Machine-learning estimates, not calculations

We ran estimated r2SCAN+rVV10 on P-3m1 Ag<sub>2</sub>BaS<sub>2</sub> (0001) covered by Pm-3m TmTl (110) (remark: this method failed a lab check: work of separation) and found that its ideal work of separation (W<sub>sep</sub>) is 1.5 J/m2.

We ran estimated r2SCAN+rVV10 on Pm-3m CsPbBr<sub>3</sub> (100) covered by R-3m RbErO<sub>2</sub> (0001) and found that its ideal work of separation (W<sub>sep</sub>) is 0.3 J/m2.

We ran estimated r2SCAN+rVV10 on P6<sub>3</sub>/mcm Zr<sub>5</sub>Si<sub>3</sub> (10-10) covered by Pm-3m NiAl (110) and found that its ideal work of separation (W<sub>sep</sub>) is 3.5 J/m2.

When Pm-3m HoMg (110) covered by P6<sub>3</sub>/mmc PdTe (10-11) is calculated with estimated r2SCAN+rVV10, the ideal work of separation (W<sub>sep</sub>) is 2.6 J/m2.

We ran estimated r2SCAN+rVV10 on Fddd Sc<sub>2</sub>Se<sub>3</sub> (001) covered by P4<sub>2</sub>/mnm RuO<sub>2</sub> (100) (remark: this method failed a lab check: work of separation) and found that its ideal work of separation (W<sub>sep</sub>) is 0.9 J/m2.

We ran estimated r2SCAN+rVV10 on C2/c BiVO<sub>4</sub> (11-1) covered by Pnnm OsSb<sub>2</sub> (010) and found that its ideal work of separation (W<sub>sep</sub>) is 0.4 J/m2.

We ran estimated r2SCAN+rVV10 on P6<sub>3</sub>/mmc Ti<sub>2</sub>GaN (0001) covered by Fm-3m Ni (100) and found that its ideal work of separation (W<sub>sep</sub>) is 5.6 J/m2.

We ran estimated r2SCAN+rVV10 on P6<sub>3</sub>/mmc InSe (0001) covered by R-3m Pt<sub>2</sub>Te<sub>3</sub> (0001) (remark: this method failed a lab check: work of separation) and found that its ideal work of separation (W<sub>sep</sub>) is 0.3 J/m2.

We ran estimated r2SCAN+rVV10 on Fm-3m AgBr (100) covered by P-6m2 WN (10-12) (remark: this method failed a lab check: work of separation) and found that its ideal work of separation (W<sub>sep</sub>) is 1.8 J/m2.

We ran estimated r2SCAN+rVV10 on I4/mmm Sr4P2O(101) on Pbcm PbO(100) and found that its ideal work of separation (W<sub>sep</sub>) is 0.6 J/m2.

We ran estimated r2SCAN+rVV10 on Fd-3m Si (110) covered by P4/mmm TaRu (101) (remark: this method failed a lab check: work of separation) and found that its ideal work of separation (W<sub>sep</sub>) is 4 J/m2.

We ran estimated r2SCAN+rVV10 on P6<sub>2</sub>22 NbSi<sub>2</sub> (0001) covered by P2<sub>1</sub>/c MoO<sub>2</sub> (10-1) and found that its ideal work of separation (W<sub>sep</sub>) is 2.1 J/m2.

When F-43m GaN (110) covered by R3m NiS (11-20) is calculated with estimated r2SCAN+rVV10 (remark: this method failed a lab check: work of separation), the ideal work of separation (W<sub>sep</sub>) is 1 J/m2.

When Pnma MoGe2(100) on Fm-3m Rh(100) is calculated with estimated r2SCAN+rVV10, the ideal work of separation (W<sub>sep</sub>) is 4.3 J/m2.

When CuAu(101) on RuO2(101) (rutile structure) is calculated with estimated r2SCAN+rVV10 (remark: this method has passed no lab check, and failed one on pairs that react), the separation work is 1.5 J/m2.

We ran estimated r2SCAN+rVV10 on Fd-3m LiGa(111) on Pm-3m YMg(110) and found that its ideal work of separation (W<sub>sep</sub>) is 1.4 J/m2.

We ran estimated r2SCAN+rVV10 on Cmcm SrSn (010) covered by P6/mmm YSi<sub>2</sub> (11-20) and found that its ideal work of separation (W<sub>sep</sub>) is 0.9 J/m2.

We ran estimated r2SCAN+rVV10 on Pm-3m Ti3InN(100) on Fm-3m PbSe(100) (remark: this method failed a lab check: work of separation) and found that its ideal work of separation (W<sub>sep</sub>) is 1.7 J/m2.

We ran estimated r2SCAN+rVV10 on Pnma CaH<sub>2</sub> (100) covered by I4<sub>1</sub>/amd Sn (101) (remark: this method failed a lab check: work of separation) and found that its ideal work of separation (W<sub>sep</sub>) is 0.7 J/m2.

We ran estimated r2SCAN+rVV10 on Pbam Bi<sub>2</sub>Al<sub>4</sub>O<sub>9</sub> (001) covered by I4/mmm SrO<sub>2</sub> (001) and found that its ideal work of separation (W<sub>sep</sub>) is 0.4 J/m2.

We ran estimated r2SCAN+rVV10 on P-3m1 MgBe<sub>2</sub>N<sub>2</sub> (10-11) covered by R-3m PtTe (0001) (remark: this method failed a lab check: work of separation) and found that its ideal work of separation (W<sub>sep</sub>) is 0.5 J/m2.

When Cmcm InBr (010) covered by I4/mmm WSi<sub>2</sub> (001) is calculated with estimated r2SCAN+rVV10 (remark: this method failed a lab check: work of separation), the ideal work of separation (W<sub>sep</sub>) is 0.6 J/m2.

When R-3m RbTmO<sub>2</sub> (10-11) covered by Fm-3m ScSb (100) is calculated with estimated r2SCAN+rVV10 (remark: this method failed a lab check: work of separation), the ideal work of separation (W<sub>sep</sub>) is 0.4 J/m2.

We ran estimated r2SCAN+rVV10 on Fd-3m Co<sub>3</sub>O<sub>4</sub> (100) covered by R-3m SrCN<sub>2</sub> (01-12) and found that its ideal work of separation (W<sub>sep</sub>) is 1.5 J/m2.